Machine-learning estimates, not calculations

Pm-3n Mo3Si(110) on I41/amd CaCrO4(101); surrogate r²SCAN+rVV10 (remark: this method failed a lab check: work of separation); ideal work of separation: 2.3 J/m²